Estimated by a model fitted to DFT

Q: What does surrogate r2SCAN+rVV10 give for orthorhombic perovskite yttrium scandate (100) with an orthorhombic BaB2Se6 (001) overlayer?
A: The work of interfacial separation is 0.5 J/m^2.

Task: estimate the surrogate r2SCAN+rVV10 result for hexagonal molybdenum monocarbide (11-20) with a cubic iridium (110) overlayer.
Answer: work of interfacial separation 5.5 J/m^2

Q: What does surrogate r2SCAN+rVV10 give for NaCl-type potassium iodide (110) with a rhombohedral KNdTe2 (10-14) overlayer?
A: The work of interfacial separation is 0.3 J/m^2.

Task: estimate the surrogate r2SCAN+rVV10 result for cubic indium antimonide (111)A with a cubic TbHg (111) overlayer (remark: this method failed a lab check: work of separation).
Answer: work of interfacial separation 2 J/m^2

Q: What does surrogate r2SCAN+rVV10 give for cubic indium phosphide (111)B with a hexagonal close-packed osmium (0001) overlayer (remark: this method failed a lab check: work of separation)?
A: The work of interfacial separation is 3.4 J/m^2.

Task: estimate the surrogate r2SCAN+rVV10 result for R-3m Pt3Te4(0001) on Pm-3m TmTl(110).
Answer: work of interfacial separation 1.5 J/m^2

Q: What does surrogate r2SCAN+rVV10 give for triclinic CaGe2O5 (010) with a D03 LaMg3 (111) overlayer (remark: this method failed a lab check: work of separation)?
A: The work of interfacial separation is 2.1 J/m^2.

Task: estimate the surrogate r2SCAN+rVV10 result for I-4 InPS4(100) on P21 Te2O5(100).
Answer: work of interfacial separation 0.8 J/m^2

Task: estimate the surrogate r2SCAN+rVV10 result for trigonal zirconium diselenide (0001) with a cubic Mo3Ge (111) overlayer (remark: this method failed a lab check: work of separation).
Answer: work of interfacial separation 1.6 J/m^2

Task: estimate the surrogate r2SCAN+rVV10 result for R-3 Ba2BiSbO6(11-20) on F-43m AlSb(110).
Answer: work of interfacial separation 1.6 J/m^2

Q: What does surrogate r2SCAN+rVV10 give for rhombohedral RbDyS2 (0001) with a body-centered tetragonal protactinium (101) overlayer (remark: this method failed a lab check: work of separation)?
A: The work of interfacial separation is 0.5 J/m^2.

Task: estimate the surrogate r2SCAN+rVV10 result for P4/mmm TiAlN2(001) [rock salt (100)] on I-43d Y2C3(100).
Answer: work of interfacial separation 1.9 J/m^2

Task: estimate the surrogate r2SCAN+rVV10 result for orthorhombic lanthanum lutetium oxide (100) with a trirutile-type magnesium bismuthate (100) overlayer.
Answer: work of interfacial separation 1.9 J/m^2

Task: estimate the surrogate r2SCAN+rVV10 result for hexagonal Zr5Si3 (10-10) with a cubic Ba3SnO (110) overlayer.
Answer: work of interfacial separation 2.1 J/m^2

Task: estimate the surrogate r2SCAN+rVV10 result for rhombohedral molybdenum disulfide (0001) with a cubic ZrRu (111) overlayer (remark: this method failed a lab check: work of separation).
Answer: work of interfacial separation 1.8 J/m^2

Task: estimate the surrogate r2SCAN+rVV10 result for Pm-3m CsCl(110) on P4/nmm LaOF(100).
Answer: work of interfacial separation 0.9 J/m^2